Neural-network predictions for materials that may not exist:

## melt-quenched amorphous cobalt-niobium (68 at.% Co and 32 at.% Nb)
ML-r2SCAN results
remark: a learned potential made the glass; the modulus is about 15% above a fully relaxed glass's
Young's modulus: 153 GPa

## glassy (Ti₀.₇₈Sn₀.₂₂)O₂
ML-r2SCAN+rVV10 results
remark: a learned potential made the glass
Young's modulus: 124 GPa